BaB5O7F3 (Cmc21) was studied in ML-r²SCAN, where its largest shear d equals 7 pC/N.